Machine-learning estimates, not calculations

Task: estimate the surrogate r2SCAN+rVV10 result for B₁₃C₂ (0001) (R3̄m) covered by Pt (100) (Fm3̄m).
Answer: work per unit area to separate the interface into two free surfaces 5 J/m2

Task: estimate the surrogate r2SCAN+rVV10 result for VN (100) (Fm3̄m) covered by ScPd₃ (111) (Pm3̄m).
Answer: work per unit area to separate the interface into two free surfaces 2.2 J/m2

Task: estimate the surrogate r2SCAN+rVV10 result for Na (100) (Im3̄m) covered by ScPt (110) (Pm3̄m).
Answer: work per unit area to separate the interface into two free surfaces 1 J/m2

Task: estimate the surrogate r2SCAN+rVV10 result for P4/nmm ZrS(001) on Cmcm InI(010) (remark: this method failed a lab check: work of separation).
Answer: work per unit area to separate the interface into two free surfaces 0.4 J/m2

Q: What does surrogate r2SCAN+rVV10 give for TaN (112̄0) (P6̄2m) covered by NbB₂ (101̄1) (P6/mmm)?
A: The work per unit area to separate the interface into two free surfaces is 2.3 J/m2.

Task: estimate the surrogate r2SCAN+rVV10 result for BaO₂ (001) (I4/mmm) covered by Ca₃Ti₂O₇ (100) (Cmc2₁).
Answer: work per unit area to separate the interface into two free surfaces 1.3 J/m2

Task: estimate the surrogate r2SCAN+rVV10 result for La₂O₂Te (101) (I4/mmm) covered by PtTe₂ (0001) (P3̄m1) (remark: this method failed a lab check: work of separation).
Answer: work per unit area to separate the interface into two free surfaces 0.5 J/m2

Q: What does surrogate r2SCAN+rVV10 give for P63mc CdS(0001)A on R-3m Bi2Te2S(0001)?
A: The work per unit area to separate the interface into two free surfaces is 0.3 J/m2.

Q: What does surrogate r2SCAN+rVV10 give for Pm-3m YPd3(100) on Fm-3m Rh(100)?
A: The work per unit area to separate the interface into two free surfaces is 4.1 J/m2.

Task: estimate the surrogate r2SCAN+rVV10 result for NiSb₂ (101) (Pnnm) covered by TbTe (100) (Fm3̄m).
Answer: work per unit area to separate the interface into two free surfaces 1.3 J/m2

Q: What does surrogate r2SCAN+rVV10 give for Ag₂BaSnSe₄ (001) (I222) covered by NbTe₂ (101̄) (C2/m) (remark: this method failed a lab check: work of separation)?
A: The work per unit area to separate the interface into two free surfaces is 0.2 J/m2.

Q: What does surrogate r2SCAN+rVV10 give for Cu₂O (111) (Pn3̄m) covered by V₂AlC (0001) (P6₃/mmc) (remark: this method failed a lab check: work of separation)?
A: The work per unit area to separate the interface into two free surfaces is 3.9 J/m2.

Task: estimate the surrogate r2SCAN+rVV10 result for Fd-3m ZrW2(111) on F-43m CdTe(111)B (remark: this method failed a lab check: work of separation).
Answer: work per unit area to separate the interface into two free surfaces 2.6 J/m2

Q: What does surrogate r2SCAN+rVV10 give for CaSO₄ (001) (Cmcm) covered by LuVO₄ (100) (I4₁/amd)?
A: The work per unit area to separate the interface into two free surfaces is 0.5 J/m2.

Task: estimate the surrogate r2SCAN+rVV10 result for the Mo₂B (101)/Sc (0001) interface (remark: this method has passed no lab check, and failed one on pairs that react).
Answer: reversible work per unit area to separate the interface into two free surfaces 4.2 J/m2

Task: estimate the surrogate r2SCAN+rVV10 result for ZnSnF₆ (011̄2) (R3̄) covered by Ta₃N₅ (001) (Cmcm).
Answer: work per unit area to separate the interface into two free surfaces 1 J/m2